Machine-learning estimates for materials that may not exist (not simulated directly).

* orthorhombic Ag3SbS4 in Pmn21, neutral vacant silver site (VAg), Ag-rich conditions: ML-r2SCAN+rVV10 formation energy 0.81 eV
* orthorhombic La3ScSe6 in Cmc21, neutral vacant selenium site (VSe), Se-rich conditions: ML-r2SCAN+rVV10 formation energy 4.19 eV
* NaCd3GaAs2Se2 in P21/c, neutral Se vacancy, Se-rich: ML-r2SCAN+rVV10 formation energy 3.20 eV
* tetragonal MnFeSb in P4/nmm, neutral vacant antimony site (VSb), Sb-rich conditions: ML-r2SCAN meta-GGA formation energy 2.12 eV
* cubic Ti3Pd2N in P4132, neutral vacant palladium site (VPd), Pd-rich conditions: ML-r2SCAN meta-GGA formation energy 2.38 eV
* orthorhombic YPdMg3 in Cmcm, neutral vacant yttrium site (VY), Y-rich conditions: ML-r2SCAN meta-GGA formation energy 2.64 eV
* monoclinic SrRh2Si9 in C2/c, neutral vacant rhodium site (VRh), Rh-rich conditions: ML-r2SCAN meta-GGA formation energy 4.08 eV
* tetragonal Pd7ZnP2 in I4/mmm, neutral vacant zinc site (VZn), Zn-rich conditions: ML-r2SCAN meta-GGA formation energy 2.24 eV
* tetragonal PtTa2O6 in P42/mnm, neutral vacant oxygen site (VO), O-rich conditions: ML-r2SCAN meta-GGA formation energy 4.40 eV
* monoclinic RaTc2O8 in C2/m, neutral vacant oxygen site (VO), O-rich conditions: ML-r2SCAN meta-GGA formation energy 2.89 eV
* tetragonal Na2SiHgSO4 in P43212, neutral vacant oxygen site (VO), O-rich conditions: ML-r2SCAN meta-GGA formation energy 3.47 eV
* Cs2PuSe3 in Cmcm, neutral Se vacancy, Se-rich: ML-r2SCAN+rVV10 formation energy 2.20 eV
* orthorhombic LaRhCr in Pnma, neutral vacant lanthanum site (VLa), La-rich conditions: ML-r2SCAN meta-GGA formation energy 2.93 eV
* tetragonal RbSr3Ir2Ta2O12 in P42/n, neutral vacant oxygen site (VO), O-rich conditions: ML-GGA-PBEsol formation energy 4.25 eV
* rhombohedral MgBaS2 in R3m, neutral vacant magnesium site (VMg), Mg-rich conditions: ML-r2SCAN meta-GGA formation energy 5.24 eV
* rhombohedral CaSi(BO3)2 in R-3, neutral vacant oxygen site (VO), O-rich conditions: ML-r2SCAN meta-GGA formation energy 6.65 eV